Crystal & Symmetry & Functional & Birefringence in the long-wavelength limit \\
\hline
SbTiVO$_4$ & Cmcm, no. 63 & ML-r2SCAN+U shifted to the HSE06 gap & 0.38 \\